Machine-learning estimates, not calculations

formula  functional  remark  result
Hf(0001) on NbSi2(11−21) (C40 structure)  ML-estimated r²SCAN+rVV10  this method has passed no lab check, and failed one on pairs that react  interfacial cleavage energy 4.16 J/m^2
film of VIr3(100) [Pm-3m] on ZnAl2Se4(100) [I-4]  ML-estimated r²SCAN+rVV10  this method failed a lab check: work of separation  work of separation (WoS) 2.53 J/m^2
Fm-3m ZrC(100) on I4/mcm W5Si3(110)  ML-estimated r²SCAN+rVV10  -  work of separation (WoS) 3.93 J/m^2
K(110) on TiSi2(111) (C49 structure)  ML-estimated r²SCAN+rVV10  this method has passed no lab check, and failed one on pairs that react  interfacial cleavage energy 1.03 J/m^2
P6/mmm YSi2(10-11) on Cmc21 ZrGeTe4(010)  ML-estimated r²SCAN+rVV10  this method failed a lab check: work of separation  work of separation (WoS) 0.53 J/m^2
film of Mo2B(101) [I4/mcm] on V2MoO8(010) [Cmm2]  ML-estimated r²SCAN+rVV10  this method failed a lab check: work of separation  work of separation (WoS) 3.33 J/m^2
film of Dy(10-10) [P6_3/mmc] on AlN(11-20) [P6_3mc]  ML-estimated r²SCAN+rVV10  this method failed a lab check: work of separation  work of separation (WoS) 2.38 J/m^2
Pm-3m NiAl(110) on R-3 Pd20Te7(01-12)  ML-estimated r²SCAN+rVV10  -  work of separation (WoS) 2.83 J/m^2
R-3m Y2C(0001) on Pnma Sr2Ge(010)  ML-estimated r²SCAN+rVV10  this method failed a lab check: work of separation  work of separation (WoS) 1.37 J/m^2
film of Ir3Si(110) [I4/mcm] on TiO2(110) [P4_2/mnm]  ML-estimated r²SCAN+rVV10  this method failed a lab check: work of separation  work of separation (WoS) 1.47 J/m^2
film of CoSn(0001) [P6/mmm] on GaSb(100) [F-43m]  ML-estimated r²SCAN+rVV10  this method failed a lab check: work of separation  work of separation (WoS) 2.47 J/m^2
film of Mo3Ga(100) [Pm-3n] on Al(100) [Fm-3m]  ML-estimated r²SCAN+rVV10  -  work of separation (WoS) 4.07 J/m^2
Pm-3m VRh3(100) on P4/mmm CoPt(100)  ML-estimated r²SCAN+rVV10  -  work of separation (WoS) 5.31 J/m^2
P4/nmm PaAs2(001) on I4/m Ti4O5(001)  ML-estimated r²SCAN+rVV10  -  work of separation (WoS) 1.44 J/m^2
film of TiAl3(112) [I4/mmm] on ZrS3(001) [P2_1/m]  ML-estimated r²SCAN+rVV10  this method failed a lab check: work of separation  work of separation (WoS) 1.16 J/m^2
Re(0001) in contact with Sr2TiO4(001) (K2NiF4 type)  ML-estimated r²SCAN+rVV10  this method failed a lab check: a work of adhesion's change between two substrates  interfacial cleavage energy 1.09 J/m^2
Fd-3m HfMo2(110) on Fm-3m K2Se(110)  ML-estimated r²SCAN+rVV10  this method failed a lab check: work of separation  work of separation (WoS) 1.38 J/m^2
Fd-3m LaRh2(100) on Pnma PtGe(001)  ML-estimated r²SCAN+rVV10  -  work of separation (WoS) 3.03 J/m^2
Pnma PtGe(001) on C2/m As2Te3(001)  ML-estimated r²SCAN+rVV10  this method failed a lab check: work of separation  work of separation (WoS) 0.79 J/m^2
film of NbO(110) [Pm-3m] on Rh2S3(010) [Pbcn]  ML-estimated r²SCAN+rVV10  this method failed a lab check: work of separation  work of separation (WoS) 3.26 J/m^2
film of LaRh(010) [Cmcm] on RbLaSe2(10-14) [R-3m]  ML-estimated r²SCAN+rVV10  this method failed a lab check: work of separation  work of separation (WoS) 0.71 J/m^2
film of MgPd(100) [Pm-3m] on CuAl(001) [C2/m]  ML-estimated r²SCAN+rVV10  -  work of separation (WoS) 3.31 J/m^2
film of Pt2Si(112) [I4/mmm] on TaN(10-11) [P-62m]  ML-estimated r²SCAN+rVV10  -  work of separation (WoS) 2.84 J/m^2
film of PrMg(110) [Pm-3m] on LaOF(100) [P4/nmm]  ML-estimated r²SCAN+rVV10  this method failed a lab check: work of separation  work of separation (WoS) 1.27 J/m^2
film of Ir3Si(001) [I4/mcm] on Cu(111) [Fm-3m]  ML-estimated r²SCAN+rVV10  -  work of separation (WoS) 4.23 J/m^2
film of Cu(100) [Fm-3m] on V3Sn(100) [Pm-3n]  ML-estimated r²SCAN+rVV10  -  work of separation (WoS) 3.27 J/m^2
film of NdPt2(110) [Fd-3m] on CaNb2O6(010) [Pbcn]  ML-estimated r²SCAN+rVV10  this method failed a lab check: work of separation  work of separation (WoS) 1.61 J/m^2
R-3m RbHoO2(10-14) on Pca21 HfO2(110)  ML-estimated r²SCAN+rVV10  -  work of separation (WoS) 1.7 J/m^2
film of TiW(110) [Fd-3m] [bcc (110)] on KAuO2(011) [Pmmm]  ML-estimated r²SCAN+rVV10  this method failed a lab check: work of separation  work of separation (WoS) 4.47 J/m^2
P4/nmm CuMnAs(001) on R-3m Sr3V2O8(01-12)  ML-estimated r²SCAN+rVV10  this method failed a lab check: work of separation  work of separation (WoS) 0.89 J/m^2
film of PdAs2(110) [Pa-3] on SrGd2O4(001) [Pnma]  ML-estimated r²SCAN+rVV10  this method failed a lab check: work of separation  work of separation (WoS) 0.81 J/m^2
P-3m1 Ti2O(0001) on Pm-3m VRh3(111)  ML-estimated r²SCAN+rVV10  -  work of separation (WoS) 5.6 J/m^2